ML-DFT-r2SCAN predicts that amorphous SiO2/HfO2 with an oxide layer of 50% Ba and 50% P (remark: a learned potential made the glass; this method failed a lab check; the HfO2 is largely crystalline) has a threshold shift of -0.846 V. ML-DFT-r2SCAN predicts that the a-SiO$_{2}$/a-HfO$_{2}$ interface with Ti–Ca oxide interlayer (cation ratio 75:25) (remark: a learned potential made the glass; this method failed a lab check; the HfO2 is largely crystalline) has a threshold shift of -0.266 V. ML-DFT-r2SCAN gives amorphous SiO2/HfO2 with an oxide layer of 75% In and 25% Ba (remark: a learned potential made the glass; this method failed a lab check; the HfO2 is largely crystalline) a threshold shift of -0.603 V. ML-DFT-r2SCAN gives the a-SiO$_{2}$/a-HfO$_{2}$ interface with Lu–Ti oxide interlayer (cation ratio 75:25) (remark: a learned potential made the glass; this method failed a lab check; the HfO2 is largely crystalline) a threshold shift of -0.150 V. ML-DFT-r2SCAN gives amorphous SiO2/HfO2 with an oxide layer of 75% Nb and 25% Na (remark: a learned potential made the glass; this method failed a lab check; the HfO2 is largely crystalline) a threshold shift of -0.650 V. ML-DFT-r2SCAN gives the a-SiO$_{2}$/a-HfO$_{2}$ interface with Al–Te oxide interlayer (cation ratio 75:25) (remark: a learned potential made the glass; this method failed a lab check; the HfO2 is largely crystalline) a threshold shift of -0.069 V. ML-DFT-r2SCAN predicts that the a-SiO$_{2}$/a-HfO$_{2}$ interface with U–Zr oxide interlayer (cation ratio 50:50) (remark: a learned potential made the glass; this method failed a lab check; the HfO2 is largely crystalline) has a threshold shift of -0.174 V. ML-DFT-r2SCAN gives the a-SiO$_{2}$/a-HfO$_{2}$ interface with W–Pa oxide interlayer (cation ratio 75:25) (remark: a learned potential made the glass; this method failed a lab check; the HfO2 is largely crystalline) a threshold shift of -0.224 V. ML-DFT-r2SCAN predicts that the a-SiO$_{2}$/a-HfO$_{2}$ interface with B–Pb oxide interlayer (cation ratio 75:25) (remark: a learned potential made the glass; this method failed a lab check; the HfO2 is largely crystalline) has a threshold shift of -0.513 V. ML-DFT-r2SCAN predicts that the a-SiO$_{2}$/a-HfO$_{2}$ interface with Ra–Dy oxide interlayer (cation ratio 75:25) (remark: a learned potential made the glass; this method failed a lab check; the HfO2 is largely crystalline) has a threshold shift of -0.944 V. ML-DFT-r2SCAN gives an amorphous SiO$_{2}$–HfO$_{2}$ dielectric stack whose phosphorus oxide interlayer contains 10.9×10¹⁴ cations per square centimetre (remark: a learned potential made the glass; this method failed a lab check; the HfO2 is largely crystalline) a threshold shift of -0.478 V. ML-DFT-r2SCAN gives the a-SiO$_{2}$/a-HfO$_{2}$ interface with Lu–Mo oxide interlayer (cation ratio 75:25) (remark: a learned potential made the glass; this method failed a lab check; the HfO2 is largely crystalline) a threshold shift of -0.153 V. ML-DFT-r2SCAN predicts that amorphous SiO2/HfO2 with an oxide layer of 50% Ga and 50% Ba (remark: a learned potential made the glass; this method failed a lab check; the HfO2 is largely crystalline) has a threshold shift of -0.750 V. ML-DFT-r2SCAN predicts that the a-SiO$_{2}$/a-HfO$_{2}$ interface with Cs–Eu oxide interlayer (cation ratio 75:25) (remark: a learned potential made the glass; this method failed a lab check; the HfO2 is largely crystalline) has a threshold shift of -1.865 V. ML-DFT-r2SCAN gives the a-SiO$_{2}$/a-HfO$_{2}$ interface with Zr–Ga oxide interlayer (cation ratio 75:25) (remark: a learned potential made the glass; this method failed a lab check; the HfO2 is largely crystalline) a threshold shift of -0.048 V. ML-DFT-r2SCAN gives an amorphous SiO$_{2}$/HfO$_{2}$ stack with an oxide layer whose cations are 50% gallium and 50% tin at a combined areal density of 10.9×10¹⁴ cm⁻² (remark: a learned potential made the glass; this method failed a lab check; the HfO2 is largely crystalline) a threshold shift of 0.045 V. ML-DFT-r2SCAN gives the a-SiO$_{2}$/a-HfO$_{2}$ interface with Yb–Sm oxide interlayer (cation ratio 75:25) (remark: a learned potential made the glass; this method failed a lab check; the HfO2 is largely crystalline) a threshold shift of -0.323 V. ML-DFT-r2SCAN predicts that the a-SiO$_{2}$/a-HfO$_{2}$ interface with Li–Pr oxide interlayer (cation ratio 75:25) (remark: a learned potential made the glass; this method failed a lab check; the HfO2 is largely crystalline) has a threshold shift of -0.809 V. ML-DFT-r2SCAN gives the a-SiO$_{2}$/a-HfO$_{2}$ interface with Eu–Gd oxide interlayer (cation ratio 75:25) (remark: a learned potential made the glass; this method failed a lab check; the HfO2 is largely crystalline) a threshold shift of -0.423 V. ML-DFT-r2SCAN gives the a-SiO$_{2}$/a-HfO$_{2}$ interface with Dy–In oxide interlayer (cation ratio 50:50) (remark: a learned potential made the glass; this method failed a lab check; the HfO2 is largely crystalline) a threshold shift of -0.249 V. ML-DFT-r2SCAN gives the a-SiO$_{2}$/a-HfO$_{2}$ interface with Ac–Ta oxide interlayer (cation ratio 50:50) (remark: a learned potential made the glass; this method failed a lab check; the HfO2 is largely crystalline) a threshold shift of -0.376 V. ML-DFT-r2SCAN predicts that the a-SiO$_{2}$/a-HfO$_{2}$ interface with Lu–Pr oxide interlayer (cation ratio 75:25) (remark: a learned potential made the glass; this method failed a lab check; the HfO2 is largely crystalline) has a threshold shift of -0.337 V. ML-DFT-r2SCAN gives the a-SiO$_{2}$/a-HfO$_{2}$ interface with Pa–Be oxide interlayer (cation ratio 75:25) (remark: a learned potential made the glass; this method failed a lab check; the HfO2 is largely crystalline) a threshold shift of -0.141 V. ML-DFT-r2SCAN predicts that the a-SiO$_{2}$/a-HfO$_{2}$ interface with Po–Ba oxide interlayer (cation ratio 50:50) (remark: a learned potential made the glass; this method failed a lab check; the HfO2 is largely crystalline) has a threshold shift of -1.235 V. ML-DFT-r2SCAN predicts that the a-SiO$_{2}$/a-HfO$_{2}$ interface with P–Y oxide interlayer (cation ratio 50:50) (remark: a learned potential made the glass; this method failed a lab check; the HfO2 is largely crystalline) has a threshold shift of -0.332 V. ML-DFT-r2SCAN gives amorphous SiO2/HfO2 with an oxide layer of 75% Mo and 25% Gd (remark: a learned potential made the glass; this method failed a lab check; the HfO2 is largely crystalline) a threshold shift of -0.271 V. ML-DFT-r2SCAN predicts that amorphous SiO2/HfO2 with an oxide layer of 50% Ge and 50% Y, at 3.6×10¹⁴ cations/cm² (remark: a learned potential made the glass; this method failed a lab check; the HfO2 is largely crystalline) has a threshold shift of -0.190 V. ML-DFT-r2SCAN predicts that the a-SiO$_{2}$/a-HfO$_{2}$ interface with Ti–La oxide interlayer (cation ratio 50:50) (remark: a learned potential made the glass; this method failed a lab check; the HfO2 is largely crystalline) has a threshold shift of -0.350 V. ML-DFT-r2SCAN predicts that the a-SiO$_{2}$/a-HfO$_{2}$ interface with Lu–Pm oxide interlayer (cation ratio 75:25) (remark: a learned potential made the glass; this method failed a lab check; the HfO2 is largely crystalline) has a threshold shift of -0.315 V. ML-DFT-r2SCAN gives the a-SiO$_{2}$/a-HfO$_{2}$ interface with B–W oxide interlayer (cation ratio 75:25) (remark: a learned potential made the glass; this method failed a lab check; the HfO2 is largely crystalline) a threshold shift of -0.197 V. ML-DFT-r2SCAN gives the a-SiO$_{2}$/a-HfO$_{2}$ interface with Ca–Tc oxide interlayer (cation ratio 75:25) (remark: a learned potential made the glass; this method failed a lab check; the HfO2 is largely crystalline) a threshold shift of -0.674 V. ML-DFT-r2SCAN predicts that the a-SiO$_{2}$/a-HfO$_{2}$ interface with Al–Bi oxide interlayer (cation ratio 75:25) (remark: a learned potential made the glass; this method failed a lab check; the HfO2 is largely crystalline) has a threshold shift of -0.133 V.